Estimates, from a fitted model

# ML-estimated Debye temperature θ_D [K]; ML-estimated room-temperature thermal conductivity [W/(m K)]; ML-estimated enthalpy of formation [eV/atom]; ML-estimated volume per atom [Å³]
InSi2S: 289, 9, -0.39, 22
Cd<sub>6</sub>Ba<sub>2</sub>Ge<sub>3</sub>: 214, 2.4, -0.33, 26
TlBi<sub>1.2</sub>Sb<sub>0.8</sub>: 108, 6.2, -0.06, 31
germanium carbide (GeC): 741, 536, 0.12, 11.9
Lu3Bi4Pt3: 179, 1.5, -0.90, 24
iridium triselenide (IrSe<sub>3</sub>): 277, 4.7, -0.40, 19.7
Li0.276TaCu0.024S2: 259, 2.8, -1.26, 18.4
Ni<sub>3</sub>In<sub>9</sub>Ce: 242, 26, -0.32, 21
Cd<sub>4</sub>RbP<sub>3</sub>: 217, 1.9, -0.30, 25
Cd2Ge: 231, 12, 0.01, 23
Mn<sub>2</sub>Tl<sub>2</sub>ZnMo<sub>2</sub>O<sub>2</sub>: 233, 4.3, -0.65, 15.6
Bi<sub>2</sub>BaSr: 146, 10, -1.01, 39
B<sub>2</sub>Os<sub>3</sub>Pt<sub>6</sub>: 292, 22, -0.11, 13.2
MnH9C3Br2Cl3O2: 211, 1.3, -0.67, 14.6
YbTa5Si2Pd2Rh: 283, 5.9, -0.58, 16.6
PbNi<sub>2</sub>Yb: 189, 19, -0.34, 16.9